Approximate values from a learned model for known or invented materials

GaAsP (P content 6.25%)/GaAsSb (Sb content 12.5%) heterojunction on GaSb(001); ML-HSE06 with spin–orbit coupling (remark: this method failed a lab check); hole barrier from the first layer into the second: -0.07 eV
InAlAs (In content 93.75%)/AlSb heterojunction on InP0.5625Sb0.4375(001); ML-HSE06 with spin–orbit coupling (remark: this method failed a lab check); hole barrier from the first layer into the second: -0.13 eV
GaAsSb (Sb content 56.25%)/AlAsP (P content 50%) heterojunction on InP(001); ML-HSE06 with spin–orbit coupling (remark: this method failed a lab check); hole barrier from the first layer into the second: 0.99 eV
AlP/Hg0.375Cd0.375Mg0.25S0.625Se0.375 on InP(001); ML-HSE06 with spin–orbit coupling (remark: this method failed a lab check); hole barrier from the first layer into the second: 0.43 eV